Machine-learning estimates, not calculations

With surrogate r2SCAN+rVV10, we obtain for I-42m Cu2WS4(001) on P4/nmm LaSF(001) a work of separation per unit area of 0.26 J/m2.

Calculations on a film of tetragonal WSi2(101) on hexagonal Tc(10-10) with surrogate r2SCAN+rVV10 yield a work of separation per unit area of 4.93 J/m2.

With surrogate r2SCAN+rVV10, we obtain for a film of tetragonal TiAl(110) on WC-type MoP(10-10) a work of separation per unit area of 3.39 J/m2.

Calculations on a film of body-centered tetragonal In(110) on cubic OsSi(100) with surrogate r2SCAN+rVV10 (remark: this method failed a lab check: work of separation) yield a work of separation per unit area of 2.52 J/m2.

Calculations on P213 CoSi(111) on P-6m2 LiPd(0001) with surrogate r2SCAN+rVV10 yield a work of separation per unit area of 3.07 J/m2.

With surrogate r2SCAN+rVV10, we obtain for a film of tetragonal Ti5Se4(100) on antifluorite Ir2P(111) a work of separation per unit area of 1.72 J/m2.

Calculations on P63/mmc Tm(10-10) on Pm-3m Fe4N(111) with surrogate r2SCAN+rVV10 yield a work of separation per unit area of 3.63 J/m2.

Calculations on a film of rhombohedral GeSb2Te4(0001) on tetragonal BaO2(001) with surrogate r2SCAN+rVV10 yield a work of separation per unit area of 0.31 J/m2.

Calculations on a film of hexagonal MoS2(0001) on rock-salt KH(110) with surrogate r2SCAN+rVV10 yield a work of separation per unit area of 0.31 J/m2.

With surrogate r2SCAN+rVV10, we obtain for P6/mmm MgB2(10-10) on Pnma IrSi(101) a work of separation per unit area of 3.44 J/m2.

With surrogate r2SCAN+rVV10, we obtain for a film of L12 HfIr3(100) on hexagonal Tm(10-10) a work of separation per unit area of 5 J/m2.

Calculations on a film of tetragonal PbClF(001) on rhombohedral RbNdSe2(10-11) with surrogate r2SCAN+rVV10 yield a work of separation per unit area of 0.28 J/m2.